These calculated values have been blurred a little, so none is exact.

For the unrelaxed work of separation of crystalline W on amorphous HfO2 with 2 O/nm² between them (remark: a learned potential made the glass), approximate r²SCAN yields about 2.91 J m⁻².
The approximate r2SCAN+rVV10 prediction for the unrelaxed work of separation W_sep of WSe2 monolayer in contact with Hf(10-10) is 0.8 J m⁻².
Going by approximate r²SCAN, the unrelaxed work of separation for largely disordered HfRu/a-ZrO2, with 7 interfacial O atoms per nm² (remark: a learned potential made the glass) should be 4.1 J m⁻².
Property: unrelaxed work of separation W_sep; system: Bi2Se3 monolayer in contact with Bi(01-12); approximate r2SCAN+rVV10 value: about 0.07 J m⁻².
The predicted unrelaxed work of separation for Mn3Hf on amorphous HfO2 (remark: a learned potential made the glass), using approximate r²SCAN, is about 3.47 J m⁻².
With exchange and correlation described by approximate r²SCAN, the unrelaxed work of separation for crystalline W3AlN4/a-HfSiO4, with 4.5 interfacial O atoms per nm² (remark: a learned potential made the glass) is 2.6 J m⁻².
The short answer is that the approximate r²SCAN unrelaxed work of separation for crystalline MoPt/a-Al2O3, with 2 interfacial O atoms per nm² (remark: a learned potential made the glass) is about 2.45 J m⁻².
Note on monolayer WSi2N4 on NiSi2(111): unrelaxed work of separation W_sep with approximate r2SCAN+rVV10 is about 0.74 J m⁻².
Note that the approximate r²SCAN unrelaxed work of separation for largely disordered CdSc/a-ZrO2, with 2 interfacial O atoms per nm² (remark: a learned potential made the glass) is 4.6 J m⁻².
Evaluating the unrelaxed work of separation for crystalline Tc3Ta/a-Al2O3, with 7 interfacial O atoms per nm² (remark: a learned potential made the glass) with approximate r²SCAN gives about 2.24 J m⁻².
The unrelaxed work of separation W_sep obtained with approximate r2SCAN+rVV10 for monolayer BiOI on TaSe2 is about 0.27 J m⁻².
For crystalline Cu3Al/a-ZrO2 (remark: a learned potential made the glass), the approximate r²SCAN unrelaxed work of separation is about 1.3 J m⁻².
When largely disordered AgOs/a-ZrO2, with 2 interfacial O atoms per nm² (remark: a learned potential made the glass) is treated with approximate r²SCAN, the unrelaxed work of separation is about 1.9 J m⁻².
Density functional theory with approximate r²SCAN puts the unrelaxed work of separation for crystalline MoAlN2/a-HfO2, with 4.5 interfacial O atoms per nm² (remark: a learned potential made the glass) at about 4.7 J m⁻².
